Estimated by a model fitted to DFT

When Fm-3m PbTe(111) covered by I4/mmm Pt2Si(101) is calculated with surrogate r2SCAN+rVV10 (remark: this method failed a lab check: work of separation), the separation work is 1.08 J/m^2. When C2/m HgCdO2(11-1) covered by P-62m Pd2Ge(10-10) is calculated with surrogate r2SCAN+rVV10 (remark: this method failed a lab check: work of separation), the separation work is 1.88 J/m^2. When Pnma NdScO3(100) on P63/mmc WS2(0001) is calculated with surrogate r2SCAN+rVV10, the separation work is 0.49 J/m^2. We ran surrogate r2SCAN+rVV10 on Im-3m Na(110) on I4/mcm CoSn2(101) and found that its separation work is 1.03 J/m^2.